Estimates from a network trained on simulations for real and hypothetical materials (not simulated directly).

Calculations on a substitutional chlorine impurity at the oxygen site (ClO) in Ba2SiO4 (barium orthosilicate) [No. 62] (in the growth that favours it most) with ML-r2SCAN with HSE06 band edges (remark: further charges may be stable) yield a formation energy with Fermi level in mid gap of 1.84 eV. Calculations on interstitial H in SrZnPF [P4/nmm] (in the growth that favours it most) with ML-r2SCAN with HSE06 band edges (remark: further charges may be stable) yield a formation energy with Fermi level in mid gap of 1.66 eV. Calculations on antisite magnesium on the sulfur sublattice (MgS) in Mg4SnS6 [No. 9] (in the growth that favours it most) with ML-r2SCAN+rVV10 with HSE06 band edges (remark: further charges may be stable) yield a formation energy with Fermi level in mid gap of 2.90 eV. With an ML model of the study of a defect (r2SCAN, against HSE06's band edges, with one trapped carrier's self-interaction removed), we obtain for Cl on O's site in PaSbO4 [Pna21] (remark: further charges may be stable) a defect's formation energy in mid-gap, under the growth that favours it of 1.32 eV.